Surrogate-model predictions for possibly hypothetical materials (not calculations):

ML-DFT (r2SCAN) predicts that La3Mo16RhW4 (C2/m) has an optical reflectivity R at 650 nm of 62.1 %.
ML-DFT (r2SCAN) gives Sr2Cr6InSb (R-3m) a V/N of 22.0 Å^3/atom.
ML-DFT (r2SCAN) gives YAu11In (C2/m, No. 12) a worst-axis resistivity scaling figure of merit ρ0 × λ of 19.5 ×10⁻¹⁶ Ω m².
ML-DFT (r2SCAN) gives BaCu2Se2 (Pnma, No. 62) a hole-polaron binding energy Eb of 19.9 meV.
ML-r²SCAN+rVV10 gives SmCuSbO (P4/nmm, No. 129) a Young's modulus (Y) of 92 GPa.
ML-DFT (r2SCAN) predicts that a neutral vacancy on the silicon sublattice in RuSi (Pnma, No. 62) (silicon chemical potential at its upper limit) has a net magnetic moment change Δμ of 0.01 Bohr magnetons.
ML-DFT (r2SCAN) predicts that Mg4ZnGa2SiTe7S (P-1, No. 2) has a hole Fröhlich coupling constant of 0.99.
ML-DFT (r2SCAN) predicts that ScTa3Si4O17 (P21, No. 4) has an electron effective mass for density of states calculations of 3.4 m_e.